Estimated by a model fitted to DFT

{"formula": "I4/mmm VNi3(101) on F-43m CdTe(110)", "xc": "ML-predicted r²SCAN+rVV10", "remark": "this method failed a lab check: work of separation", "work of separation [J/m2]": 2.21}
{"formula": "Pm-3m SrTl(111) on I4/mcm Ta2Ni(110)", "xc": "ML-predicted r²SCAN+rVV10", "work of separation [J/m2]": 2.56}
{"formula": "R-3m Ba3Nb2O8(01-12) on I-42d CuAlS2(101)", "xc": "ML-predicted r²SCAN+rVV10", "work of separation [J/m2]": 1.23}
{"formula": "Nb3Sn(111) covered by PrCd(100)", "xc": "ML-predicted r²SCAN+rVV10", "work of separation [J/m2]": 2.71}
{"formula": "ZnGeN2(010) covered by TaN(10-11) (P-62m)", "xc": "ML-predicted r²SCAN+rVV10", "remark": "this method failed a lab check: work of separation", "work of separation [J/m2]": 2.52}
{"formula": "BaGeF6(11-20) covered by Th(100)", "xc": "ML-predicted r²SCAN+rVV10", "remark": "this method failed a lab check: work of separation", "work of separation [J/m2]": 1.01}
{"formula": "PbSe(110) covered by InOF(101)", "xc": "ML-predicted r²SCAN+rVV10", "work of separation [J/m2]": 0.76}
{"formula": "MgAl2O4(110) covered by Na(110)", "xc": "ML-predicted r²SCAN+rVV10", "remark": "this method failed a lab check: work of separation", "work of separation [J/m2]": 0.98}
{"formula": "scheelite-structured LiYF4(101)/Os(0001) interface", "xc": "ML-predicted r²SCAN+rVV10", "remark": "this method failed a lab check: a work of adhesion's change between two substrates", "work of separation [J/m2]": 0.64}
{"formula": "WP2(010) covered by SrPd5(10-10)", "xc": "ML-predicted r²SCAN+rVV10", "work of separation [J/m2]": 2.94}
{"formula": "orthorhombic perovskite-structured CaSnO3(001)/Ta(110) interface", "xc": "ML-predicted r²SCAN+rVV10", "remark": "this method failed a lab check: a work of adhesion's change between two substrates", "work of separation [J/m2]": 4.23}
{"formula": "cubic ZnS(110) covered by Sb2S3(101)", "xc": "ML-predicted r²SCAN+rVV10", "work of separation [J/m2]": 0.29}
{"formula": "P63/mmc Ti3Al(10-10) on P21/c MoO2(010)", "xc": "ML-predicted r²SCAN+rVV10", "work of separation [J/m2]": 4.54}
{"formula": "PtGe(001) covered by ScAs(100)", "xc": "ML-predicted r²SCAN+rVV10", "work of separation [J/m2]": 1.23}
{"formula": "I4/mmm MoSi2(001) on Fm-3m Na2S(111)", "xc": "ML-predicted r²SCAN+rVV10", "remark": "this method failed a lab check: work of separation", "work of separation [J/m2]": 0.46}
{"formula": "PdS2(001) covered by ZnO2H2(001)", "xc": "ML-predicted r²SCAN+rVV10", "work of separation [J/m2]": 0.31}
{"formula": "NaYS2(10-14) covered by CaZn2As2(10-11)", "xc": "ML-predicted r²SCAN+rVV10", "work of separation [J/m2]": 0.86}
{"formula": "rutile-structured ZnF2(110)/NiAl(110) interface", "xc": "ML-predicted r²SCAN+rVV10", "remark": "this method failed a lab check: a work of adhesion's change between two substrates", "work of separation [J/m2]": 0.84}
{"formula": "TiSi(001) covered by FeAl6(111)", "xc": "ML-predicted r²SCAN+rVV10", "work of separation [J/m2]": 2.44}
{"formula": "Pd(110) covered by Rh(111)", "xc": "ML-predicted r²SCAN+rVV10", "work of separation [J/m2]": 3.66}
{"formula": "anti-anatase-structured Mo2N(101)/TiN(001) interface", "xc": "ML-predicted r²SCAN+rVV10", "remark": "this method has passed no lab check, and failed one on pairs that react", "work of separation [J/m2]": 2.84}
{"formula": "I-42d ZnCN2(110) on I-42d CuGaS2(101)", "xc": "ML-predicted r²SCAN+rVV10", "work of separation [J/m2]": 1.31}
{"formula": "PdS2(001) covered by Fe3Al(100)", "xc": "ML-predicted r²SCAN+rVV10", "remark": "this method failed a lab check: work of separation", "work of separation [J/m2]": 2.92}
{"formula": "DyCl3(001) covered by LaPd3(100)", "xc": "ML-predicted r²SCAN+rVV10", "remark": "this method failed a lab check: work of separation", "work of separation [J/m2]": 0.95}
{"formula": "CuCl(110) covered by Bi2In4S9(100)", "xc": "ML-predicted r²SCAN+rVV10", "work of separation [J/m2]": 0.38}
{"formula": "Bi2Te3(0001) covered by Fe2O3(0001)", "xc": "ML-predicted r²SCAN+rVV10", "work of separation [J/m2]": 0.43}
{"formula": "CrO2(100) covered by VTc(111)", "xc": "ML-predicted r²SCAN+rVV10", "work of separation [J/m2]": 2.98}
{"formula": "Cu(110) covered by NiMnSb(111)", "xc": "ML-predicted r²SCAN+rVV10", "work of separation [J/m2]": 3.33}
{"formula": "ScPdSb(100) covered by ZrC(100)", "xc": "ML-predicted r²SCAN+rVV10", "remark": "this method failed a lab check: work of separation", "work of separation [J/m2]": 1.4}
{"formula": "Fd-3m Bi2Ru2O7(111) on P-3m1 HfSe2(0001)", "xc": "ML-predicted r²SCAN+rVV10", "remark": "this method failed a lab check: work of separation", "work of separation [J/m2]": 0.73}
{"formula": "F-43m ScNiSb(110) on I4/mmm Dy2O2Te(103)", "xc": "ML-predicted r²SCAN+rVV10", "work of separation [J/m2]": 1.14}
{"formula": "SrF2(111) covered by PrCd(111)", "xc": "ML-predicted r²SCAN+rVV10", "remark": "this method failed a lab check: work of separation", "work of separation [J/m2]": 0.52}